Estimated by a model fitted to DFT

When a complex of a F interstitial and vanadium replacing Si in zinc-blende Si₀.₅Ge₀.₅ (F-43m) (ordered arrangement of the alloy atoms) is calculated with estimated DFT-HSE06 (remark: shallow levels aren't counted), the transition level above valence band (+1/0) is 0.26 eV.